| Compound | Space group | Case | Method | Remark | Ionization potential [eV] |
|---|---|---|---|---|---|
| cubic NaCa$_{4}$Al$_{3}$N$_{6}$ | Im-3m, cubic | (211) surface | ML-DFT-r2SCAN | - | 2.6 |
| tetragonal SrLa$_{2}$Te$_{4}$ | I-42d, tetragonal | (211) surface | ML-r2SCAN+rVV10 | - | 4.8 |
| hexagonal SrIn$_{2}$P$_{2}$ | P6$_{3}$/mmc, hexagonal | (11-21) surface | ML-r2SCAN+rVV10 | - | 3.6 |
| orthorhombic BaTm$_{2}$CoO$_{5}$ | Pnma, orthorhombic | (012) surface | ML-DFT-r2SCAN | 4f levels left out | 3.3 |
| rhombohedral Bi$_{2}$SF$_{4}$ | R-3m, rhombohedral | (10-17) surface | ML-DFT-r2SCAN | - | 6.2 |
| monoclinic BaSr$_{4}$O$_{5}$ | C2/m, monoclinic | (20-1) surface | ML-DFT-r2SCAN | - | 3.6 |
| monoclinic Rb$_{5}$La$_{2}$Zn$_{2}$Au$_{3}$S$_{8}$ | P2$_{1}$/c, monoclinic | (011) surface | ML-DFT-r2SCAN | - | 3.8 |
| monoclinic SrCaSn$_{2}$S$_{4}$ | P2/m, monoclinic | (22-1) surface | ML-r2SCAN+rVV10 | - | 4.2 |
| trigonal RbNaTa$_{2}$S$_{2}$O$_{12}$ | P312, trigonal | (0001) surface | ML-DFT-r2SCAN | - | 5.9 |
| monoclinic Ni$_{3}$ZrO$_{5}$ | Pc, monoclinic | (210) surface | ML-DFT-r2SCAN | - | 4.9 |
| monoclinic Mg$_{2}$ZnO$_{3}$ | C2/m, monoclinic | (10-1) surface | ML-DFT-r2SCAN | - | 5.2 |
| rhombohedral Cu$_{3}$AuS$_{2}$ | R-3m, rhombohedral | (01-12) surface | ML-DFT-r2SCAN | - | 5.7 |
| tetragonal Li$_{2}$SrGeO$_{4}$ (lithium strontium germanate) | I-42m, tetragonal | (102) surface | ML-r2SCAN+rVV10 | - | 5.4 |
| monoclinic AsInO$_{4}$ | C2/c, monoclinic | (010) surface | ML-DFT-r2SCAN | - | 8.3 |
| rhombohedral CaInSbTe | R3m, rhombohedral | (11-20) surface | ML-DFT-r2SCAN | - | 4.5 |
| rhombohedral MgHgGa$_{2}$AlAs$_{3}$S$_{2}$ | R3m, rhombohedral | (11-20) surface | ML-DFT-r2SCAN | - | 5.4 |
| orthorhombic TiBr$_{2}$F | Immm, orthorhombic | (010) surface | ML-r2SCAN+U | - | 6.5 |
| monoclinic Gd$_{2}$Tl$_{3}$Co$_{5}$Ag$_{10}$F$_{40}$ | P2/m, monoclinic | (001) surface | ML-DFT-r2SCAN | - | 6.5 |
| monoclinic SmRh$_{3}$O$_{6}$ | C2/m, monoclinic | (100) surface | ML-DFT-r2SCAN | 4f levels left out | 3.2 |
| orthorhombic CaIn$_{2}$Cl$_{4}$ | Pbam, orthorhombic | (010) surface | ML-DFT-r2SCAN | - | 5.7 |
| trigonal FeAlTeO$_{6}$ | P-31c, trigonal | (0001) surface | ML-DFT-r2SCAN | - | 8.2 |
| Si3O4 | P21/c | (100) surface | ML-r2SCAN+rVV10 | - | 5.9 |
| Al3AsS3 | R3m | (11-20) surface | ML-r2SCAN+rVV10 | - | 6.1 |
| orthorhombic MgCd$_{3}$S$_{4}$ | Pmn2$_{1}$, orthorhombic | (120) surface | ML-DFT-r2SCAN | - | 6.4 |
| monoclinic Pt$_{2}$Hf$_{3}$O$_{10}$ | C2/m, monoclinic | (401) surface | ML-DFT-r2SCAN | - | 6.5 |
| orthorhombic AgZnAlS$_{3}$ | C222$_{1}$, orthorhombic | (130) surface | ML-DFT-r2SCAN | - | 6.2 |
| orthorhombic RbAsSeS$_{5}$ | Pmn2$_{1}$, orthorhombic | (010) surface | ML-r2SCAN+rVV10 | - | 5.6 |
| RbSrAlF6 | Imma | (112) surface | ML-DFT-r2SCAN | - | 8.0 |
| orthorhombic NiCo$_{2}$O$_{4}$ (nickel cobaltite) | Pnma, orthorhombic | (001) surface | ML-DFT-r2SCAN | - | 5.3 |
| orthorhombic Zn$_{2}$InTi$_{2}$SbO$_{10}$ | Pbcm, orthorhombic | (102) surface | ML-DFT-r2SCAN | - | 6.8 |
| monoclinic BeCdZn$_{2}$P$_{4}$ | P2$_{1}$, monoclinic | (001) surface | ML-r2SCAN+rVV10 | - | 4.7 |
| monoclinic RbNaZnP$_{2}$O$_{7}$ | P2$_{1}$/c, monoclinic | (10-1) surface | ML-DFT-r2SCAN | - | 6.2 |